Predictions of a model fitted to DFT (not simulated directly).

Formula  Space group  System  Theory  Result
C8H5BrO3  P-1  -  ML-DFT-r2SCAN  κL (avg., isotopically pure, 300 K, r2SCAN-BTE) 1.56 W m-1 K-1
GdWO4Cl  P-1  at 300 K  ML-DFT-r2SCAN  lattice thermal conductivity κ_pure of isotopically pure material 1.55 W m-1 K-1
Sr2CaSc2Bi2O9  P21  at T = 300 K  ML-DFT-r2SCAN  lattice thermal conductivity κ_pure of isotopically pure material 1.91 W m-1 K-1
Ca3Cu2PbS5  P21/m  -  ML-DFT-r2SCAN  κL (avg., isotopically pure, 300 K, r2SCAN-BTE) 1.26 W m-1 K-1
Y3InO6  Cmc21  at 300 K  ML-DFT-r2SCAN  lattice thermal conductivity κ_pure of isotopically pure material 3.9 W m-1 K-1
Mg10Si5Sn5Sb8As12  Pmn21  -  ML-DFT-r2SCAN  κL (avg., isotopically pure, 300 K, r2SCAN-BTE) 6.6 W m-1 K-1
CoMnCr2O6  R3  at 300 K  ML-r2SCAN+U  lattice thermal conductivity κ_pure of isotopically pure material 26.6 W m-1 K-1
Ge2SbAsS7  Pba2  -  ML-r2SCAN+rVV10  κL (avg., isotopically pure, 300 K, r2SCAN-BTE) 0.97 W m-1 K-1
CaMg30CrO32  P4/mmm  at T = 300 K  ML-r2SCAN+U  lattice thermal conductivity κ_pure of isotopically pure material 21.8 W m-1 K-1
Sc4SeS5  Cm  temperature: 300  ML-DFT-r2SCAN  κL (avg., isotopically pure, 300 K, r2SCAN-BTE) 4.7 W m-1 K-1
LaPuO5  C2/c  at T = 300 K  ML-r2SCAN+U  lattice thermal conductivity κ_pure of isotopically pure material 3.7 W m-1 K-1
NaSc5Si2Se2O8  F-43m  at T = 300 K  ML-r2SCAN+rVV10  lattice thermal conductivity κ_pure of isotopically pure material 4.0 W m-1 K-1